Calculated results with some random noise added

La on Hf's site next to S on O's site in baddeleyite-type HfO2 was studied in approximate HSE06 (remark: the host may rearrange around La_Hf–S_O(+3); a level of La_Hf–S_O may be missing), where its energy gain upon La_Hf(-1) + S_O(+4) → La_Hf–S_O(+3) equals 1.65 eV. The first-neighbour pair formed by the Hf_Y substitutional defect and Ca at a site normally held by Y in bixbyite Y2O3 was studied in approximate HSE06, where its binding energy evaluated at the conduction band's bottom equals -0.04 eV. The O_C-O_i complex in 4H-SiC was studied in approximate HSE06, where its transition level above valence band (+2/0) equals 0.01 eV. Within approximate HSE06, O on N's site next to Si on Ga's site in wurtzite GaN is found to have a transition level above valence band (+2/0) of 3.07 eV.